These calculated values have been blurred a little, so none is exact.

For reference, the approximate r²SCAN+rVV10 with HSE06 band edges band offset CBM(top layer) − CBM(bottom layer) for a bilayer with antimonene on top of HfS2 (remark: unreliable, as it has next to no gap) is 1.05 eV.
Next is As on Si's site next to interstitial O in diamond cubic Si (Fd-3m), where approximate HSE06 hybrid DFT puts the E_b ((As_Si–O_i) (q = +1) formed from As_Si (q = +1) + O_i (q = 0), energy cost of separating the pair) at about -0.08 eV.
Q: What is the approximate HSE06 hybrid DFT E_b (neutral pair from neutral constituents, energy cost of separating the pair) for a complex of substitutional B and substitutional As (B_Ge–As_Ge) in germanium (Ge)? A: about 0.95 eV.
For a complex of Si incorporated on the Zn sublattice and S incorporated on the O sublattice (Si_Zn–S_O) in zinc oxide (ZnO), the E_b (neutral pair from neutral constituents, energy cost of separating the pair) at the approximate HSE06 hybrid DFT level of theory is about -0.2 eV.
Result for Bi substituting for As at the Al0.25Ga0.75As/GaAs(001) heterointerface (0.78×10¹⁴ cm⁻²), approximate r2SCAN meta-GGA level, segregation energy E_seg from the GaAs interior: about -0.03 eV.
The short answer is that the approximate r2SCAN meta-GGA 3D migration barrier for Sn_i migration in aluminum arsenide (AlAs) (neutral) is 0.22 eV.
Modelling a complex of N in an interstitial position and S incorporated on the O sublattice (N_i–S_O) in monoclinic hafnium oxide (P21/c, #14) (remark: S_O–N_i(+8) may not be converged; S_O–N_i(+6) may not be converged; S_O–N_i can rearrange into a lower defect; a level of S_O–N_i may be missing) with approximate r2SCAN meta-GGA, one finds that the (8+/6+) defect level above the top of the valence band is -0.28 eV.
Within approximate r²SCAN (VASP, relaxed), the change in n-type Schottky barrier height for As for Ge in the film (site 12, with 7 Ti as neighbours) at a contact of amorphous Ti0.50Ge0.50 on Ge, sample 2 comes to about -0.02 eV.
For Ga_i migration in hexagonal boron nitride (P63/mmc, #194, +1 charge state), the approximate HSE06 hybrid DFT (0 0 1) in-plane migration barrier is about 1.0 eV.
For a system consisting of vacancy-mediated Ti diffusion on the Au sublattice in gold (Au), the approximate r2SCAN meta-GGA diffusional activation energy is about 1.55 eV.
In the case of Al on Hf's site next to Sc on Hf's site in HfZrO4 (Pc, an ordered alloy), the E_b (E_F = E_v + E_g/2, energy cost of separating the pair) from approximate HSE06 hybrid DFT is -0.2 eV.
Estimated metastable (2+/+) defect level above the top of the valence band for a complex of Ta incorporated on the Hf sublattice and S incorporated on the O sublattice (Ta_Hf–S_O) in m-hafnium oxide (remark: a level of S_O–Ta_Hf may be missing) (approximate HSE06 hybrid DFT): about 1.18 eV.
